Machine-learning estimates, not calculations

P63/mmc Re(10-10) on P212121 BeO2H2(001) / estimated r2SCAN+rVV10 (remark: this method failed a lab check: work of separation) / work of separation: 0.77 J/m²
NbGa3 (001)/Hf (10-10) interface / estimated r2SCAN+rVV10 / work of separation: 3.75 J/m²
Hf2Te (001)/Re (0001) interface / estimated r2SCAN+rVV10 / work of separation: 2.45 J/m²
Fm-3m CeO2(110) on Cc Cu2GeS3(010) / estimated r2SCAN+rVV10 / work of separation: 1.4 J/m²
CoAl (110)/MoC (10-10) interface / estimated r2SCAN+rVV10 / work of separation: 4.61 J/m²
LiPb (11-20)/ScAlO3 (110) interface / estimated r2SCAN+rVV10 (remark: this method failed a lab check: work of separation) / work of separation: 1.09 J/m²
CoSi2 (111)/Cs2TeBr6 (111) interface / estimated r2SCAN+rVV10 (remark: this method failed a lab check: work of separation) / work of separation: 0.36 J/m²
Dy (0001)/Ta3AlC2 (0001) interface / estimated r2SCAN+rVV10 / work of separation: 3.59 J/m²
P3121 Te(10-10) on I-42d AgInSe2(110) / estimated r2SCAN+rVV10 / work of separation: 0.4 J/m²
TiN(001) on TiO2(101) (rutile structure) / estimated r2SCAN+rVV10 (remark: this method failed a lab check: a work of adhesion's change between two substrates) / work of separation: 1.17 J/m²
Mo3B2 (110)/MoSi2 (101) interface / estimated r2SCAN+rVV10 / work of separation: 5.25 J/m²
TaSi2 (0001)/SmSI (0001) interface / estimated r2SCAN+rVV10 (remark: this method failed a lab check: work of separation) / work of separation: 0.77 J/m²